Estimates, from a fitted model

Each compound, then its ML-estimated band gap [electron-volts]
MgSiNiO4 (Pnma) is 5.01
Li2GeS3 is 3.26
Al0.97Bi0.03VO4 is 3.14
AgGa5S8 is 2.89
Tl0.2In2SiAg1.8Se6 is 1.74
CsGeF3 is 5.20
C5H5Cl0.6F0.4O is 3.87
Cd0.3Ga0.7As0.27S0.73 is 2.13
Cs4BeCl6 is 7.30
MnSiO4 is 2.16
Pb0.933Ni0.067O is 2.10
TiS1.5Se0.5 (Pa-3) is 0.46
SmTlSe2 is 1.48
LaAgO2 is 3.60
Ga0.68In0.32As0.23Sb0.77 is 0.48
Cs0.97Rb0.03Tl0.84Br3 is 1.98
SrSbO2I is 3.23
K2Pd0.9Pt0.1C2 (P-3m1) is 2.38
Ga0.1In0.9P0.17As0.83 is 0.66
KTbSnSe4 is 1.84
Sb2AgI7 is 1.87
AgScTe4Ti is 0.05
CaZrO0.1S2.9 is 2.15
Gd2Ti2Te2O5 is 0.50